Estimates from a network trained on simulations for possibly hypothetical materials (not simulated directly)

Calculations on Na2LiGeCl5 (Cmc21) with ML-r2SCAN+rVV10 yield an E_f of -1.70 eV/atom. Calculations on a Hf5Si3 contact to 4H-SiC(000-1) with ML-r2SCAN with HSE06 band edges (remark: this method failed a lab check) yield a Schottky barrier Φn of 1.06 eV. Calculations on BiInPt2Hf2 (I-42d, tetragonal) with ML-r2SCAN yield a conduction-band effective mass of 0.64 m0. Calculations on amorphous SiO2/HfO2 with an oxide layer of 75% W and 25% Pa with ML-r2SCAN (remark: a learned potential made the glass; this method failed a lab check; the HfO2 is largely crystalline) yield a threshold voltage shift of -0.224 V. Calculations on interstitial H in In2SiSe (I-42d) with ML-r2SCAN+rVV10 with HSE06 band edges (remark: further charges may be stable) yield an ε(1+/0) − Ev of 0.99 eV. Calculations on a native Se interstitial (Se_i) in ordered Cd0.5Mg0.5Se (I-42d, tetragonal) (growth conditions giving the lowest defect formation energy) with ML-r2SCAN+rVV10 with HSE06 band edges (remark: further charges may be stable) yield a defect formation energy with EF halfway between the VBM and CBM of 1.58 eV. Calculations on ZnAl2TeS3 (Cc) (at 300 K) with ML-r2SCAN+rVV10 yield a phonon thermal conductivity of the isotopically pure crystal of 8.8 W m-1 K-1. With ML-r2SCAN, we obtain for a neutral missing Zr atom (VZr) in Au4ZrSc (P4/mmm, tetragonal) (Zr-rich limit) a ΔEf of 2.51 eV. With ML-r2SCAN, we obtain for Zn6Au2Cu(101) surface (Immm, orthorhombic) a vacuum work function of 4.42 eV. With ML-HSE06 + SOC, we obtain for the interface of InxAl1−xP (x = 0.3125) with ZnS1−xTex (x = 0.75), strained to GaAs0.9375P0.0625 (001) (remark: this method failed a lab check) a conduction band offset (ZnS0.25Te0.75 relative to In0.3125Al0.6875P) of 0.41 eV. Calculations on SrUO8Se2 (P-1, triclinic) with ML-HSE06 yield a predicted E_gap of 3.84 eV. Calculations on Lu3S4O2 (C2/m, monoclinic) with ML-r2SCAN yield a predicted E_gap of 1.24 eV. Calculations on melt-quenched amorphous Si0.88Mg0.08Ta0.04O1.34N0.4 with ML-HSE06 (remark: a learned potential made the glass) yield a predicted gap with tail states of 4.20 eV. Calculations on Ga4CuPd3La2 (P-4m2, tetragonal) with ML-r2SCAN yield an incompressibility of 103 GPa. With ML-r2SCAN, we obtain for Mg2MnCl6 (P-31m) a rigidity modulus of 13.1 GPa. With ML-HSE06, we obtain for Be6BaO7 (R3, rhombohedral) an E_f of -2.79 eV/atom. With ML-r2SCAN with HSE06's shift, we obtain for melt-quenched amorphous 50SiO2·30BaO·20ZnO (remark: a learned potential made the glass; this method failed a lab check) a predicted Tauc-plot optical bandgap of 5.01 eV. With ML-r2SCAN+rVV10 with HSE06 band edges, we obtain for a LaZn5(11-21) contact on SrSb2O6(11-20) (remark: this method failed a lab check) a Schottky barrier Φn of 0.57 eV. With ML-HSE06, we obtain for a Se-on-Be antisite (SeBe) in NiCdBe2Mg2Se6 (R3m, rhombohedral) (remark: further charges may be stable) an ε(0/1−) − Ev of 1.20 eV. Calculations on the interface of β-AlxIn1−xGaO3 (x = 0.75) with β-(AlxGa1−x)2O3 (x = 0.625), strained to β-Al0.5In0.25Ga1.25O3 (010) with an ML model of a dielectric-dependent hybrid + SOC (remark: this method failed a lab check) yield a conduction band offset (β-Al1.25Ga0.75O3 relative to β-Al0.75In0.25GaO3) of 0.75 eV. Calculations on Pd(001) on Al2O3(100) (β-gallia structure) with ML-r2SCAN+rVV10 with HSE06 band edges yield a Schottky barrier Φn of 3.07 eV. With ML-r2SCAN, we obtain for Be5P3H (P63/mcm) a conduction-band effective mass of 0.37 m0. Calculations on melt-quenched amorphous 75SiO2·13.8Al2O3·11.2B2O3 with ML-r2SCAN with HSE06's shift (remark: a learned potential made the glass; this method failed a lab check) yield a predicted Tauc-plot optical bandgap of 7.13 eV. With ML-r2SCAN+D4, we obtain for BiAsO3(0001) surface (R3m, rhombohedral) a specific surface energy of 0.22 J m⁻².